# Properties predicted by machine learning for known or invented materials (not first-principles results)

orthorhombic AcSc$_3$Ga$_3$Sn$_3$ (space group Fmm2, No. 42)
functional: ML-r2SCAN
Drude plasma frequency: 3.00 eV

hexagonal Al$_{12}$H$_5$C$_{15}$ (space group P$\bar{6}$2m, No. 189)
functional: ML-r2SCAN
Drude plasma frequency: 1.92 eV

tetragonal Sc$_2$Mg$_3$ (space group P4/mmm, No. 123)
functional: ML-r2SCAN
Drude plasma frequency: 3.49 eV

Al1 Bi1 Ru3 Ti3 (space group I-4m2, #119)
functional: ML-r2SCAN
Drude plasma frequency: 1.15 eV

tetragonal Zr$_2$TaAl (space group P4/mmm, No. 123)
functional: ML-r2SCAN
Drude plasma frequency: 4.36 eV

tetragonal ScCo$_2$Ni$_4$ (space group I4/mmm, No. 139)
functional: ML-r2SCAN
Drude plasma frequency: 4.08 eV

Al8 Co4 Er1 (space group I4/mmm, #139)
functional: ML-r2SCAN
Drude plasma frequency: 3.50 eV

tetragonal Sc$_2$Mg$_2$Hf (space group I4/mmm, No. 139)
functional: ML-r2SCAN
Drude plasma frequency: 3.15 eV

tetragonal CrMn$_2$NiN (space group P4/mmm, No. 123)
functional: ML-r2SCAN
r2SCAN plasma frequency: 3.34 eV

orthorhombic YNi$_2$In$_3$ (space group Cmcm, No. 63)
functional: ML-r2SCAN
Drude plasma frequency: 3.64 eV

monoclinic RhPt$_6$Si$_2$ (space group C2/m, No. 12)
functional: ML-r2SCAN
Drude plasma frequency: 4.66 eV

tetragonal YSc$_2$Al$_3$ (space group P4/mmm, No. 123)
functional: ML-r2SCAN
Drude plasma frequency: 3.37 eV